In place of calculations or measurements, all entries below give a machine-learned model's estimate of what the named method would yield. Some random noise has been added.

The ML-HSE06 hybrid DFT functional places the full dissociation energy (cost of separating the cluster into a vacancy and individual dopants, all neutral) for a vacant site bordered by three Zn and one Te in substitutional positions in Si at 8.58 eV.
Note on Br on Ge's site next to Pd on Ge's site in zinc-blende SiGe (F-43m, an ordered alloy): Eb for neutral pair from neutral constituents (> 0 is attractive) with ML-HSE06 hybrid DFT is 1.67 eV.
The predicted binding energy for neutral defects (positive if bound) for H on Ge's site next to Sb on Ge's site in diamond-cubic Ge (Fd-3m), using ML-HSE06 hybrid DFT, is 1.9 eV.
Next is a N(Ge)-Si(Ge) pair in diamond-cubic Ge (#227), where ML-HSE06 hybrid DFT puts the binding energy for neutral defects (isolated defects minus complex) at about 0.6 eV.
What does ML-HSE06 hybrid DFT give for the pair binding energy (neutral defects, isolated defects minus complex) of vanadium on Si's site next to interstitial Co in diamond cubic Si (Fd-3m)? 1.4 eV.
What does ML-HSE06 hybrid DFT give for the binding energy (positive if they attract) (between neutral defects) of Cd on Ge's site next to Cd on Si's site in zinc-blende SiGe (F-43m, an ordered alloy)? 1.4 eV.
System: an interstitial nickel atom held at a cluster of four Se substituted next to a vacancy in diamond-cubic Ge (Fd-3m) (remark: all defects neutral); functional: ML-HSE06 hybrid DFT; interstitial-to-cluster binding energy: 1.5 eV.
If ML-HSE06 hybrid DFT is used for the complex formed by an interstitial Fe atom and an interstitial vanadium atom in diamond cubic Si, the resulting pairing energy (neutral pair from neutral constituents, energy released on pairing) is 1.36 eV.
According to ML-HSE06 hybrid DFT, the binding energy (positive if they attract) (between neutral defects) for an Ag–Ru defect pair (Ag_i–Ru_i) in germanium (Ge) equals 0.9 eV.
Evaluating the E_bind for neutral defects (positive if bound) for the calcium–zinc complex (Ca_{Ge}–Zn_{Ge}) in diamond-cubic Ge with ML-HSE06 hybrid DFT gives about 1.8 eV.
Density functional theory with ML-HSE06 hybrid DFT puts the pairing energy (positive = bound) for neutral defects for the C-B pair (C_Ge–B_i) in α-germanium at 2.4 eV.
Within the ML-HSE06 hybrid DFT approximation, the pairing energy (positive = bound) for neutral pair from neutral constituents for F on Ge's site next to interstitial Ni in zinc-blende SiGe (F-43m, an ordered alloy) takes the value 2.4 eV.
The ML-HSE06 hybrid DFT number for the Eb (neutral defects, energy released on pairing) of Mn on Si's site next to interstitial F in zinc-blende SiGe (F-43m, an ordered alloy) is 1.39 eV.
In the ML-HSE06 hybrid DFT description of F on Ge's site next to Sb on Ge's site in diamond-cubic Ge (Fd-3m), the pairing energy for neutral defects (positive means attraction) is 0.9 eV.
The vacancy-dopant cluster binding energy (amount by which the neutral cluster lies below all its isolated neutral parts) that ML-HSE06 hybrid DFT assigns to a cluster of one S and three In substituted next to a vacancy in diamond cubic Si (Fd-3m) is about 7.57 eV.
